# Estimates from a network trained on simulations for known or invented materials (not calculations)

BaCuAl (P213) by ML-r²SCAN => optical reflectivity R at 650 nm 58 %
Y3ScTi8Bi4 (I4mm) by ML-r²SCAN => v_F,rms 2.0 ×10⁵ m/s
Ba6CrSe5 (C2/m) by ML-r2SCAN+rVV10 => first moment of the normalized phonon density of states 95 cm-1
ordered Mg0.4Zn0.6GaPt2 (C2/m) by ML-r²SCAN => C66 78 GPa
S3MoO8 (P-1), neutral oxygen-site vacancy (V_O), O-rich by ML-r2SCAN+rVV10 => variation of the total magnetic moment 0.0 μ_B
Tl2Y2ZrS6 (C2/m) by ML-r2SCAN+rVV10 shifted to the HSE06 gap => energy at which direct absorption first reaches 10 per micrometre 3.3 eV
CaRu2PdGa4 (R-3m) by ML-r²SCAN => average volume per atom 17 Å³ per atom
Sb2S3(100) on an Y2Si2O7(110) substrate by ML-r2SCAN+rVV10 => interface dipole 0.2 eV